These calculated values have been blurred a little, so none is exact

Crystal; Space group; System; Method; Remark; Result
Sc2O3; Ia-3; S migration by the interstitial mechanism, bixbyite, charge -2; approximate DFT-r2SCAN; In r2SCAN a form with the displaced host atom further from the guest, or the host further rearranged, lies up to 1.1 eV below the lowest compact form; migration barrier for 3D percolation 1.4 eV
rutile SnO2; -; Sn-vacancy-assisted migration of Sn-site Nb, charge state -3; approximate DFT-HSE06; -; migration energy along [0 0 1] 3.62 eV
rutile TiO2; -; interstitial He (He_i) diffusion, charge state 0; approximate DFT-r2SCAN; -; migration energy along [0 0 1] 0.44 eV
polar orthorhombic HfO2; -; interstitial Si (Si_i) diffusion, charge state 0; approximate DFT-r2SCAN; -; migration energy along [0 0 1] 1.08 eV
zinc blende BAs; -; interstitial Ta (Ta_i) diffusion, charge state 0, unpaired electrons: 1; approximate DFT-HSE06; -; migration barrier for 3D percolation 2.41 eV
C54 TiSi2; -; Ti-vacancy-assisted migration of Ti-site vanadium; approximate DFT-r2SCAN; -; migration energy along [0 1 1] 4.18 eV
HfZrO4; Pc; As migration by the interstitial mechanism, ordered ferroelectric, charge -1; approximate DFT-HSE06; -; migration energy along [0 0 1] 0.61 eV
β-Si3N4; -; interstitial Ca (Ca_i) diffusion, charge state +2; approximate DFT-r2SCAN; -; migration energy along [0 0 1] 0.34 eV
zinc blende BN; -; interstitial F (F_i) diffusion, charge state -1; approximate DFT-r2SCAN; r2SCAN's barrier changed by -0.42 eV from the smaller supercell to the larger, so it may not be converged in the cell's size; migration barrier for 3D percolation 1.48 eV
Se1 Zn1; -; interstitial K (K_i) diffusion, charge state +1; approximate DFT-r2SCAN; -; migration barrier for 3D percolation 0.54 eV
Mg1 O1; -; interstitial In (In_i) diffusion, charge state +1; approximate DFT-HSE06; -; migration barrier for 3D percolation 1.2 eV
4H-SiC; -; Si-vacancy-assisted migration of Si-site Bi, charge state +1, unpaired electrons: 2; approximate DFT-r2SCAN; -; energy barrier for migration within the (0 0 1) plane 5.95 eV